Machine-learned estimates follow: all values approximate what the named method would give, and none is a calculation or measurement. Some random noise has been added.

At the surrogate HSE06 level, the E_bind (neutral defects, > 0 is attractive) for Ni on Al's site next to interstitial Zn in zinc-blende AlAs (F-43m) is 0.80 eV.
Estimated binding energy (positive if they attract) (between neutral defects) for the vacancy-copper pair (V(S)–Cu(i)) in tungstenite (tungsten disulfide) (P6_3/mmc, no. 194) (surrogate HSE06): 1.7 eV.
The entry for a substitutional Co impurity at the In site adjacent to a substitutional Na impurity at the In site in indium phosphide InP records the surrogate HSE06 association energy (neutral defects, positive if bound) as 0.5 eV.
Question: For Cl on O's site next to Ta on Sn's site in alpha-SnO (P4/nmm), what is the binding energy E_b for neutral defects (isolated defects minus complex) in surrogate HSE06? Answer: -0.1 eV.
For the binding energy (separated minus paired, all defects neutral) of the nearest-neighbour configuration of the S-on-Se substitution and the As_Se substitutional defect in ML MoSe2, surrogate HSE06 yields 0.14 eV.
With surrogate HSE06, the binding energy (positive if they attract) (between neutral defects) for the Br_O–Br_O pair in zinc oxide is -0.9 eV.
